These notes report only estimates from a machine-learned model of what the named methods would give, not calculations or measurements. Some random noise has been added.

For the minimum segregation energy (interface minus semiconductor interior, at the most favourable site) for one silver atom in an interstitial position at the buried interface of YPb2 (relaxed from COD 1523371)-covered Si(100) (remark: an idealized interface), the estimated r2SCAN meta-GGA value is -2.2 eV.
If you need the dopant segregation energy for substitutional silicon on the Ge site where Hf2Cu (relaxed from COD 1524980) meets Ge(100) (remark: an idealized interface), estimated r2SCAN meta-GGA gives about -0.4 eV.
We consider a single sulfur interstitial at the boundary between SiGe(100) and a film of VGe2 (remark: an idealized interface), for which the estimated r2SCAN meta-GGA interfacial segregation energy (energy at the preferred interface site, taking the semiconductor interior as zero) is -3.7 eV.
Going by estimated r2SCAN meta-GGA, the segregation energy per dopant atom for TiAl (L10) on Si(110) with substitutional nitrogen at the interface (remark: an idealized interface) should be about -2.73 eV.
